* Mg7P10 (space group P21, #4): ML-r2SCAN shifted to the HSE06 gap estimated absorption onset energy minus bandgap 0.25 eV
* RbRh(SO4)2 (space group P-1): ML-r2SCAN shifted to the HSE06 gap estimated absorption onset energy minus bandgap 0.13 eV
* BaNb2O6 (space group C2/m): ML-r2SCAN shifted to the HSE06 gap estimated absorption onset energy minus bandgap 0.39 eV
* Ca2BiInTe5 (space group P-43m): ML-r2SCAN+rVV10 shifted to the HSE06 gap estimated absorption onset energy minus bandgap 0.32 eV
* Rb3CeU2Te9Se6 (space group C2/m, #12): ML-r2SCAN+rVV10 shifted to the HSE06 gap estimated absorption onset energy minus bandgap 0.12 eV
* C9H14N3O10S3Sm (space group P-1): ML-r2SCAN+rVV10 shifted to the HSE06 gap (remark: 4f levels left out) estimated absorption onset energy minus bandgap 0.05 eV
* Cs3Bi2AsS6 (space group C2/m, #12): ML-r2SCAN+rVV10 shifted to the HSE06 gap estimated absorption onset energy minus bandgap 0.39 eV
* Na6HfO5 (space group I4mm, #107): ML-r2SCAN shifted to the HSE06 gap estimated absorption onset energy minus bandgap 0.46 eV
* W2Se3S (space group P-6m2, #187): ML-r2SCAN+rVV10 shifted to the HSE06 gap estimated absorption onset energy minus bandgap 0.85 eV
* CsPbZrAt6 (space group R-3m, #166): ML-r2SCAN+rVV10 shifted to the HSE06 gap estimated absorption onset energy minus bandgap 0.22 eV
* Ag2PbCdF8 (space group P1, #1): ML-r2SCAN shifted to the HSE06 gap estimated absorption onset energy minus bandgap 0.16 eV
* Rb2SiTe3O12 (space group R-3m, #166): ML-r2SCAN shifted to the HSE06 gap estimated absorption onset energy minus bandgap 0.85 eV